## Ga2Ca2SrN4 (space group Cm)
ML-r2SCAN results
largest shear d: 18.0 pC/N

## bismuth orthoborate (space group R3c)
ML-r2SCAN results
largest shear d: 116 pC/N